Surrogate-model predictions

estimated HSE06 predicts that a complex of lutetium at a silicon site and selenium replacing a silicon atom in diamond cubic Si (space group Fd-3m) (remark: shallow levels aren't counted) has a ε(+1/0) − E_V of 0.95 eV. ML-HSE06 predicts that the nearest-neighbour configuration of an extra Mn atom between lattice sites and C occupying one Y site in cubic Y2O3 (space group Ia-3) (remark: shallow levels aren't counted) has a transition level above valence band (+3/+2) of 2.19 eV. surrogate HSE06 gives Ba on the Hf sublattice next to I substituting for O in monoclinic HfO2 (remark: shallow levels aren't counted) a ε(+3/+1) referenced to the valence band edge of 1.3 eV. surrogate HSE06 gives N on O's site next to a vacancy of Zr in HfZrO4 (space group Pc) (an ordered alloy) (remark: shallow levels aren't counted) a 0/-1 charge-state transition energy above the VBM of 2.52 eV. ML-predicted HSE06 gives Al on Ga's site next to Nb on Ga's site in zinc-blende GaAs (space group F-43m) (remark: shallow levels aren't counted) a E(+1/0) − E_VBM of 0.7 eV. ML-predicted HSE06 predicts that a nearest-neighbor pair of a carbon vacancy and a Sc_C substitution in 4H-SiC (remark: shallow levels aren't counted) has a transition level above valence band (0/-1) of 2.04 eV. ML-predicted HSE06 gives niobium substituting for aluminum next to a vanadium interstitial in corundum (Al2O3) (remark: shallow levels aren't counted) a (+5/+4) thermodynamic transition level above the valence band edge of 1.58 eV. surrogate HSE06 predicts that Cl on the O site paired with a Li_i interstitial in C-type Sc2O3 (remark: shallow levels aren't counted) has a ε(+2/0) referenced to the valence band edge of 4.94 eV. ML-HSE06 gives the N_S-Na_Zn complex in zinc-blende ZnS (remark: shallow levels aren't counted) a transition level above valence band (0/-1) of 0.6 eV. ML-HSE06 predicts that one N atom in place of a host As atom as a nearest neighbour of one Si atom in place of a host Ga atom in CuAu-I ordered InGaAs2 (an ordered alloy) (remark: shallow levels aren't counted) has a position of the +1/-1 level above the VBM of 0.59 eV. surrogate HSE06 gives As substituting for N next to Sn in place of one Al atom in wurtzite AlN (space group P63mc) (remark: shallow levels aren't counted) a +1/-1 ionization level above the VBM of 4.29 eV. estimated HSE06 predicts that As on Ga's site next to Nb on Ga's site in α-GaN (remark: shallow levels aren't counted) has a +4/+3 thermodynamic level (from VBM) of 1.15 eV. ML-predicted HSE06 predicts that a Mn_i interstitial beside substitutional Be on the Zn sublattice in wurtzite ZnO (remark: shallow levels aren't counted) has an energy of the +3/+2 transition above the valence band top of 0.76 eV. estimated HSE06 gives substitutional K on the Ga sublattice paired with substitutional Nb on the Ga sublattice in zinc-blende GaSb (space group F-43m) (remark: shallow levels aren't counted) a 0/-1 level relative to the VBM of 0.24 eV. ML-predicted HSE06 gives a complex of a single B atom replacing Si and a single Cd atom replacing Si at nearest-neighbour separation in β-Si3N4 (space group P63/m) (remark: shallow levels aren't counted) a -1/-2 ionization level above the VBM of 1.6 eV. ML-predicted HSE06 gives Sn on the Si sublattice as a nearest neighbour of substitutional Be on the Si site in α-quartz SiO2 (remark: shallow levels aren't counted) a transition level above valence band (0/-1) of 2.45 eV. surrogate HSE06 predicts that the nearest-neighbour configuration of substitutional Fe on the Sn site and the Ni_i defect in rutile SnO2 (remark: shallow levels aren't counted) has an energy of the +2/+1 transition above the valence band top of 1.92 eV. ML-predicted HSE06 predicts that interstitial F next to interstitial Mn in orthorhombic Si2N2O (remark: shallow levels aren't counted) has a ε(0/-1) − E_V of 4.71 eV. estimated HSE06 gives Sr replacing a Ga atom beside Cd at a Zn site in crystalline InGaZnO4, with Ga and Zn ordered in rows (remark: shallow levels aren't counted) a E(+2/+1) − E_VBM of 0.04 eV. estimated HSE06 gives the Re_Mg-H_i complex in rock-salt MgO (remark: shallow levels aren't counted) a +4/+3 charge-state transition energy above the VBM of 1.61 eV. surrogate HSE06 predicts that C on O's site next to P on O's site in β-Ga2O3 (space group C2/m) (remark: shallow levels aren't counted) has a E(+3/+1) − E_VBM of 2.36 eV. estimated HSE06 predicts that one Cl atom in place of a host P atom in the first coordination shell of one C atom in place of a host Ga atom in zinc-blende GaP (remark: shallow levels aren't counted) has a +3/+1 level relative to the VBM of 0.4 eV. ML-HSE06 gives a complex of one Si atom in place of a host B atom and a single Nb atom replacing B at nearest-neighbour separation in cubic BN (remark: shallow levels aren't counted) an energy of the 0/-1 transition above the valence band top of 4.92 eV. estimated HSE06 gives bromine on the oxygen site paired with cadmium substituting for hafnium in HfSiO4 (space group I41/amd) (remark: shallow levels aren't counted) a ε(+1/0) referenced to the valence band edge of 0.7 eV. ML-estimated HSE06 predicts that a nearest-neighbor pair of a N atom at an interstitial site and Fe substituting for Zn in ZnTe (space group F-43m) (remark: shallow levels aren't counted) has a thermodynamic charge transition level (0/-1) from the valence band of 0.65 eV. surrogate HSE06 predicts that Sn replacing a Ti atom beside I at an O site in anatase TiO2 (remark: shallow levels aren't counted) has a transition level above valence band (+3/+1) of 1.21 eV. ML-estimated HSE06 gives P on O's site next to interstitial Be in rutile GeO2 (remark: shallow levels aren't counted) a transition level above valence band (+3/+2) of 0.93 eV. ML-estimated HSE06 predicts that Be replacing a Zr atom paired with Hf substituting for Zr in monoclinic ZrO2 (space group P21/c) (remark: shallow levels aren't counted) has a +1/0 charge-state transition energy above the VBM of 0.77 eV. ML-predicted HSE06 predicts that a nearest-neighbor pair of a tungsten atom occupying an indium site and a bromine atom occupying an oxygen site in cubic In2O3 (remark: shallow levels aren't counted) has a transition level above valence band (+3/+2) of 2.3 eV. ML-HSE06 predicts that Si at a site normally held by O immediately neighbouring an empty Sn lattice site in α-SnO (space group P4/nmm) (remark: shallow levels aren't counted) has a +3/+2 level, VBM-referenced of 0.38 eV. estimated HSE06 predicts that a single P atom replacing O in the first coordination shell of the B-on-Sr substitution in tetragonal SrTiO3 (space group I4/mcm) (remark: shallow levels aren't counted) has a transition level above valence band (0/-2) of 3.28 eV. ML-HSE06 gives a complex of Ga at a site normally held by Ge and a single Ni interstitial at nearest-neighbour separation in diamond-cubic Ge (remark: shallow levels aren't counted) a 0/-1 level, VBM-referenced of 0.28 eV.